Machine-learning estimates, not calculations

According to estimated r2SCAN+rVV10, P3121 IrGe4(0001)/Fm-3m iridium(100) has a work of separation of 4.21 J/m².
At the estimated r2SCAN+rVV10 level, P63/mmc thulium(10-11)/Fm-3m calcium oxide (100) (remark: this method failed a lab check: work of separation) shows a work of separation of 1.2 J/m².
At the estimated r2SCAN+rVV10 level, Im-3m vanadium(100)/P-4m2 HgCdTe2(100) [zincblende (110)] (remark: this method failed a lab check: work of separation) shows a work of separation of 2.16 J/m².
According to estimated r2SCAN+rVV10, C2221 Y3TaO7(110)/I41/a CaZnF4(112) has a work of separation of 2.04 J/m².
At the estimated r2SCAN+rVV10 level, Fm-3m scandium arsenide (100)/Fm-3m scandium dodecaboride (110) shows a work of separation of 2.08 J/m².
At the estimated r2SCAN+rVV10 level, Pm-3m NbRh3(100)/Fm-3m rubidium fluoride (100) (remark: this method failed a lab check: work of separation) shows a work of separation of 0.95 J/m².
According to estimated r2SCAN+rVV10, I41/amd molybdenum monoboride (001)/Imma BaAg2(121) has a work of separation of 1.96 J/m².
According to estimated r2SCAN+rVV10, Fm-3m iridium(100)/Pm-3m potassium magnesium fluoride (100) (remark: this method failed a lab check: work of separation) has a work of separation of 0.69 J/m².
According to estimated r2SCAN+rVV10, P21/c molybdenum dioxide (10-1)/Pm-3m ScRh3(110) has a work of separation of 2.32 J/m².
According to estimated r2SCAN+rVV10, P63/mmc zirconium(10-10)/P6/mmm NbAu2(10-10) has a work of separation of 4.2 J/m².
At the estimated r2SCAN+rVV10 level, Fm-3m Co2FeGa(111)/P21/c BaO2H2(001) (remark: this method failed a lab check: work of separation) shows a work of separation of 1.25 J/m².
At the estimated r2SCAN+rVV10 level, Pnma lanthanum gallate (110)/C2/c tantalum pentoxide (100) shows a work of separation of 1.73 J/m².
According to estimated r2SCAN+rVV10, Pm-3m HfRu(111) on Im-3m W(110) has a work of separation of 5.01 J/m².
According to estimated r2SCAN+rVV10, I41md tantalum arsenide (101)/P4/mbm Mo3B2(201) has a work of separation of 3.68 J/m².
According to estimated r2SCAN+rVV10, P4/mbm Mo3B2(110) on Fm-3m Rh(110) has a work of separation of 5.68 J/m².
At the estimated r2SCAN+rVV10 level, Cmcm chromium monoboride (111)/Pm-3m lanthanum tristannide (111) shows a work of separation of 2.24 J/m².
At the estimated r2SCAN+rVV10 level, Pm-3m Pd3Sn(111)/Fm-3m cobalt disilicide (111) shows a work of separation of 2.89 J/m².
According to estimated r2SCAN+rVV10, Pm-3m FeNi3(110)/Fm-3m gold(100) has a work of separation of 3.37 J/m².
At the estimated r2SCAN+rVV10 level, Im-3m tantalum(111)/Fm-3m Co2MnSn(111) shows a work of separation of 5.09 J/m².
According to estimated r2SCAN+rVV10, Pm-3m LaZn(110)/Pmmn Ag3Sn(100) has a work of separation of 1.87 J/m².
At the estimated r2SCAN+rVV10 level, Pm-3n V3Ge(100) on Fm-3m TbAs(100) shows a work of separation of 2.17 J/m².
At the estimated r2SCAN+rVV10 level, Pm-3m ZrRu(100)/C2/m tantalum diantimonide (20-1) shows a work of separation of 2.92 J/m².
According to estimated r2SCAN+rVV10, P4/nmm Bi2OS2(001)/P63/mmc tungsten disulfide (0001) has a work of separation of 0.36 J/m².
According to estimated r2SCAN+rVV10, Pm-3m YbIn(110)/Fm-3m cesium hexachloroplumbate(IV) (110) (remark: this method failed a lab check: work of separation) has a work of separation of 1.85 J/m².